Calculated results with some random noise added

La2O3 in P-3m1, La-vacancy-assisted migration of La-site Sn, hexagonal, doubly negative
functional: approximate hybrid DFT (HSE06)
2D migration barrier in the (0 0 1) plane: 1.08 eV

BAs in F-43m, interstitial Mn diffusion, zinc-blende, singly positive, unpaired electrons: 4
functional: approximate hybrid DFT (HSE06)
E_mig for 3D diffusion: 2.02 eV

ZnTe in F-43m, interstitial Co diffusion, zinc-blende, singly positive, unpaired electrons: 2
functional: approximate DFT (r2SCAN)
remark: The search reached its limit of time before it had tried every likely hop, so a lower path is likelier than usual
E_mig for 3D diffusion: 0.29 eV

InGaAs2 in P-4m2, Sn migration by the interstitial mechanism, ordered zinc-blende, charge +2
functional: approximate hybrid DFT (HSE06)
remark: In r2SCAN a form with the displaced host atom further from the guest, or the host further rearranged, lies up to 0.1 eV below the lowest compact form
2D migration barrier in the (0 0 1) plane: 0.66 eV

BN in P63/mmc, interstitial vanadium diffusion, hexagonal, doubly positive, unpaired electrons: 3
functional: approximate DFT (r2SCAN)
2D migration barrier in the (0 0 1) plane: 1.41 eV

TiO2 in P42/mnm, O-vacancy-assisted migration of O-site Cl, rutile, triply positive
functional: approximate hybrid DFT (HSE06)
E_mig for 3D diffusion: 2.45 eV

HfO2 in P21/c, interstitial Cr diffusion, monoclinic, triply positive, unpaired electrons: 3
functional: approximate DFT (r2SCAN)
migration barrier along [1 0 1]: 2.36 eV

MgO in Fm-3m, O-vacancy-assisted migration of O-site Cl, rock-salt, singly positive
functional: approximate DFT (r2SCAN)
remark: At the highest saddle the closed shell isn't the lowest electronic state
E_mig for 3D diffusion: 5.65 eV